ScY on amorphous HfSiO4 was studied in ML-DFT-r2SCAN (remark: a learned potential made the glass), where its unrelaxed work of separation equals 3.52 J/m².
Within ML-DFT-r2SCAN, the Os3Sn/HfSiO4 interface (remark: a learned potential made the glass) is found to have a unrelaxed work of separation of 0.31 J/m².
Within ML-DFT-r2SCAN, the crystalline Zr3Ru/HfO2 interface, with 4.5 interfacial O atoms per nm² (remark: a learned potential made the glass) is found to have a unrelaxed work of separation of 3.73 J/m².
the crystalline Hf3ScN4/ZrO2 interface, with 4.5 interfacial O atoms per nm² was studied in ML-DFT-r2SCAN (remark: a learned potential made the glass), where its unrelaxed work of separation equals 5.53 J/m².
Within ML-DFT-r2SCAN, the crystalline Ni3TaN4/HfO2 interface, with 7 interfacial O atoms per nm² (remark: a learned potential made the glass) is found to have a unrelaxed work of separation of 3.08 J/m².
the crystalline HfW/ZrO2 interface, with 4.5 interfacial O atoms per nm² was studied in ML-DFT-r2SCAN (remark: a learned potential made the glass), where its unrelaxed work of separation equals 4.04 J/m².
the crystalline Ag/SiO2 interface was studied in ML-DFT-r2SCAN (remark: a learned potential made the glass), where its unrelaxed work of separation equals 0.11 J/m².
Within ML-DFT-r2SCAN, the IrOs/Al2O3 interface (remark: a learned potential made the glass) is found to have a unrelaxed work of separation of 1.66 J/m².
Co3Fe on amorphous SiO2 was studied in ML-DFT-r2SCAN (remark: a learned potential made the glass), where its unrelaxed work of separation equals 1.12 J/m².
the crystalline Ti3Nb/ZrO2 interface was studied in ML-DFT-r2SCAN (remark: a learned potential made the glass), where its unrelaxed work of separation equals 4.70 J/m².
Within ML-DFT-r2SCAN, the CSb/HfO2 interface (remark: a learned potential made the glass) is found to have a unrelaxed work of separation of 0.69 J/m².
the crystalline VC/HfSiO4 interface was studied in ML-DFT-r2SCAN (remark: a learned potential made the glass), where its unrelaxed work of separation equals 0.71 J/m².
Within ML-DFT-r2SCAN, the crystalline W3YN4/ZrO2 interface, with 2 interfacial O atoms per nm² (remark: a learned potential made the glass) is found to have a unrelaxed work of separation of 3.70 J/m².
the crystalline Mo3AlN4/ZrO2 interface was studied in ML-DFT-r2SCAN (remark: a learned potential made the glass), where its unrelaxed work of separation equals 2.53 J/m².
Co3In on amorphous ZrO2 was studied in ML-DFT-r2SCAN (remark: a learned potential made the glass), where its unrelaxed work of separation equals 0.57 J/m².
Within ML-DFT-r2SCAN, WMn on amorphous Al2O3 (remark: a learned potential made the glass) is found to have a unrelaxed work of separation of 2.47 J/m².
Within ML-DFT-r2SCAN, the Be3Ru/HfSiO4 interface (remark: a learned potential made the glass) is found to have a unrelaxed work of separation of 2.46 J/m².
Within ML-DFT-r2SCAN, the BaSi3/Al2O3 interface (remark: a learned potential made the glass) is found to have a unrelaxed work of separation of 1.25 J/m².
the ScTi/Al2O3 interface was studied in ML-DFT-r2SCAN (remark: a learned potential made the glass), where its unrelaxed work of separation equals 4.35 J/m².
the crystalline La3Mg/ZrO2 interface was studied in ML-DFT-r2SCAN (remark: a learned potential made the glass), where its unrelaxed work of separation equals 3.78 J/m².
Within ML-DFT-r2SCAN, the Mg3Ga/ZrO2 interface (remark: a learned potential made the glass) is found to have a unrelaxed work of separation of 1.96 J/m².
Within ML-DFT-r2SCAN, the Pb3La/HfO2 interface (remark: a learned potential made the glass) is found to have a unrelaxed work of separation of 1.65 J/m².
Within ML-DFT-r2SCAN, AlPb on amorphous ZrO2 (remark: a learned potential made the glass) is found to have a unrelaxed work of separation of 1.21 J/m².
Within ML-DFT-r2SCAN, the crystalline Hf3WC4/ZrO2 interface, with 4.5 interfacial O atoms per nm² (remark: a learned potential made the glass) is found to have a unrelaxed work of separation of 4.04 J/m².
the crystalline IrNb/HfO2 interface was studied in ML-DFT-r2SCAN (remark: a learned potential made the glass), where its unrelaxed work of separation equals 3.78 J/m².
the AuSi3/Al2O3 interface was studied in ML-DFT-r2SCAN (remark: a learned potential made the glass), where its unrelaxed work of separation equals 1.68 J/m².
the NiW/ZrO2 interface was studied in ML-DFT-r2SCAN (remark: a learned potential made the glass), where its unrelaxed work of separation equals 2.56 J/m².
the W3V/ZrO2 interface was studied in ML-DFT-r2SCAN (remark: a learned potential made the glass), where its unrelaxed work of separation equals 3.32 J/m².
ZrLa on amorphous Al2O3 was studied in ML-DFT-r2SCAN (remark: a learned potential made the glass), where its unrelaxed work of separation equals 2.90 J/m².
the Sc3Ir/HfO2 interface was studied in ML-DFT-r2SCAN (remark: a learned potential made the glass), where its unrelaxed work of separation equals 3.60 J/m².
Within ML-DFT-r2SCAN, the crystalline WZrN2/HfSiO4 interface, with 4.5 interfacial O atoms per nm² (remark: a learned potential made the glass) is found to have a unrelaxed work of separation of 3.09 J/m².
the largely disordered HfMg/Al2O3 interface was studied in ML-DFT-r2SCAN (remark: a learned potential made the glass), where its unrelaxed work of separation equals 3.44 J/m².